A fitted model's guesses

[ML-r²SCAN+rVV10 with HSE06 band edges] MgCdTe2 in Pm, Te vacancy, in the growth that favours it most (remark: further charges may be stable): defect formation energy at the valence band maximum (q = 0) = 1.9 eV
[ML-r²SCAN+rVV10 with HSE06 band edges] As2Se2S in C2/m, Al on S's site, in the growth that favours it most (remark: further charges may be stable): defect formation energy at the valence band maximum (q = 0) = 1.9 eV
[ML-r²SCAN with HSE06 band edges] Zn4Te3O in P-43m, Al on Zn's site, in the growth that favours it most (remark: further charges may be stable): defect formation energy at the valence band maximum (q = 0) = 1.4 eV
[ML-r²SCAN with HSE06 band edges] Bi2O2(SO4) in No. 15, Sn_Bi defect, in the growth that favours it most (remark: further charges may be stable): defect formation energy at the valence band maximum (q = 0) = 1.8 eV
[ML-r²SCAN with HSE06 band edges] TiOS in No. 7, S_i defect, in the growth that favours it most (remark: further charges may be stable): defect formation energy at the valence band maximum (q = 0) = 2.8 eV
[ML-r²SCAN+rVV10 with HSE06 band edges] indium monoselenide (InSe) in No. 194, S_Se defect, in the growth that favours it most (remark: further charges may be stable): defect formation energy at the valence band maximum (q = 0) = 0.1 eV
[ML-r²SCAN+rVV10 with HSE06 band edges] Mg5S4Se in P3m1, Se vacancy, in the growth that favours it most (remark: further charges may be stable): defect formation energy at the valence band maximum (q = 0) = 1.1 eV
[ML-r²SCAN with HSE06 band edges] SbVO3 in No. 148, Zn_O defect, in the growth that favours it most (remark: further charges may be stable): defect formation energy at the valence band maximum (q = 0) = 3.2 eV
[ML-r²SCAN+rVV10 with HSE06 band edges] Cu2SbAlTe4 in No. 121, Sb_Al defect, in the growth that favours it most (remark: further charges may be stable): defect formation energy at the valence band maximum (q = 0) = 0.8 eV
[ML-r²SCAN+rVV10 with HSE06 band edges] MgSnAs2 in No. 122, Te_As defect, in the growth that favours it most (remark: further charges may be stable): defect formation energy at the valence band maximum (q = 0) = 1.4 eV
[ML-r²SCAN with HSE06 band edges] ordered BeTe0.5S0.5 in No. 122, N_Te defect, in the growth that favours it most (remark: further charges may be stable): defect formation energy at the valence band maximum (q = 0) = 3.1 eV
[ML-r²SCAN with HSE06 band edges] cadmium sulfide (CdS) in No. 216, Cl_S defect, in the growth that favours it most (remark: further charges may be stable): defect formation energy at the valence band maximum (q = 0) = 0.8 eV